Machine-learning estimates (not simulated directly).

Task: estimate the ML-r²SCAN result for magnesium scandium oxide (Mg5ScO6) (C2/m, monoclinic).
Answer: elastic constant C44 123.7 GPa

Q: What does ML-r²SCAN+rVV10 give for CuSnS3 (C2/m)?
A: The elastic constant C44 is 17.4 GPa.

Q: What does ML-r²SCAN+rVV10 give for C26H32N4O8Zn (P-1, triclinic)?
A: The elastic constant C44 is 9.2 GPa.

Task: estimate the ML-r²SCAN result for intermetallic TaNi2Zn (Fm-3m, cubic).
Answer: elastic constant C44 93.7 GPa

Q: What does ML-r²SCAN give for intermetallic MgSn4 (I4/m, tetragonal)?
A: The elastic constant C44 is 11.4 GPa.

Task: estimate the ML-r²SCAN result for Ta2W4V (P4/mmm).
Answer: elastic constant C44 94.2 GPa

Task: estimate the ML-r²SCAN result for yttrium nickel rhodium silicide (YNiRhSi2) (I-4m2, tetragonal).
Answer: elastic constant C44 97.8 GPa

Q: What does ML-r²SCAN give for intermetallic CaNi3Sc2 (P6/mmm, hexagonal)?
A: The elastic constant C44 is 35.8 GPa.

Q: What does ML-r²SCAN give for hafnium titanium antimonide (Hf6TiSb2) (P-62m, hexagonal)?
A: The elastic constant C44 is 77.3 GPa.

Q: What does ML-r²SCAN give for sodium tellurate(VI) (Na2TeO4) (C2/m, monoclinic)?
A: The elastic constant C44 is 39.3 GPa.

Q: What does ML-r²SCAN give for lanthanum cobalt silver silicide (La2Co3AgSi4) (P-4m2, tetragonal)?
A: The elastic constant C44 is 89.3 GPa.

Q: What does ML-r²SCAN give for Ni2RuGa4 (C2/m)?
A: The elastic constant C44 is 81.2 GPa.

Task: estimate the ML-r²SCAN result for Y2GeIn2 (C2/m, monoclinic).
Answer: elastic constant C44 43.0 GPa

Q: What does ML-r²SCAN give for intermetallic Sc4AgYPb2 (R-3m, rhombohedral)?
A: The elastic constant C44 is 29.3 GPa.

Q: What does ML-r²SCAN give for praseodymium silver silicide (PrAg2Si2) (I4/mmm, tetragonal)?
A: The elastic constant C44 is 75.6 GPa.

Q: What does ML-r²SCAN give for MgIn7Sn4Ge2Rh10 (R-3m, rhombohedral)?
A: The elastic constant C44 is 42.5 GPa.